Output of a DFT surrogate for materials that may not exist (not first-principles results)

Compound  Space group  Method  Estimated electronic band gap [eV]
BaSr7Sn8F48  Fm-3m  ML-HSE06 hybrid DFT  7.5
Al3 Ba2 Ga1 O12 Ta1 Tl1  Fm-3m  ML-HSE06 hybrid DFT  3.6
Co7 O12 Sc1  P-6  an ML model of an optimally tuned hybrid with spin-orbit coupling  2.6
Cd2ZnPPoCl  Cc  ML-DD-r2SCANH with spin-orbit coupling  1.4
Ca5Mn3Cu3As6S6  P2/c  ML-HSE06 hybrid DFT  0.0
ordered Al0.75In1.25O3  Ia-3d  ML-G0W0 with spin-orbit coupling  4.0
Bi3 S6 Sb1  Cm  ML-HSE06 hybrid DFT  1.4
La2Fe3Rh  R-3m  ML-HSE06 hybrid DFT  0.0
Ba2 Lu1 O5  P1  ML-HSE06 hybrid DFT  2.6
Ag2 Bi1 Cl6  R-3m  ML-HSE06 hybrid DFT  0.0
AgNiGaPo3  Cm  ML-HSE06 hybrid DFT  0.0
C8 Cl4 N2  Pmn2_1  ML-HSE06 hybrid DFT  3.2